I41/amd Sn(110) on Fm-3m K2O(110) by ML-r2SCAN+rVV10 (remark: this method failed a lab check) -> interface separation energy 1.08 J m⁻²
RbNdSe₂ (101̄4)/CuInSe₂ (110) junction by ML-r2SCAN+rVV10 (remark: this method failed a lab check) -> interface separation energy 0.52 J m⁻²
TiGe₂ (001)/GaAs (110) junction by ML-r2SCAN+rVV10 (remark: this method failed a lab check) -> interface separation energy 1.25 J m⁻²
Ga₂Te₅ (101)/TiP (101̄0) [P6₃/mmc] junction, lattice match 2 by ML-r2SCAN+rVV10 (remark: this method failed a lab check) -> interface separation energy 0.91 J m⁻²
P212121 BaSiO3(001) on P21/c Pb2O3(10-1) by ML-r2SCAN+rVV10 (remark: this method failed a lab check) -> interface separation energy 0.81 J m⁻²
CeO₂ (110)/ThOS (001) junction by ML-r2SCAN+rVV10 (remark: this method failed a lab check) -> interface separation energy 0.71 J m⁻²
Ia-3 Sc2O3(100) on F-43m AlSb(110) by ML-r2SCAN+rVV10 (remark: this method failed a lab check) -> interface separation energy 1.18 J m⁻²
Fd-3m ScNi2(111) on Pnma Np(001) by ML-r2SCAN+rVV10 (remark: this method failed a lab check) -> interface separation energy 3.94 J m⁻²